Compound, Symmetry, Functional, Remark, Result
a-WZrTa (atomic ratio W:Zr:Ta = 37:36:27), -, ML-r2SCAN, a learned potential made the glass, formation energy per atom (E_form) 0.26 eV atom⁻¹
melt-quenched amorphous SnAsS (atomic ratio Sn:As:S = 26:14:60), -, ML-r2SCAN with HSE06's shift, a learned potential made the glass; this method failed a lab check, predicted optical band gap (Tauc) 1.54 eV
CaMgZnF6 (10-12) surface, P-31c, ML-r2SCAN, -, surface energy σ 0.67 J m⁻²
"melt-quenched amorphous La–Si–Y–O–N (16.6 at.% La, 16.2 at.% Si, 5.8 at.% Y, 52.9 at.% O and 8.6 at.% N)", -, an ML model of a learned potential, -, mass density (ρ) 4.84 g/cm^3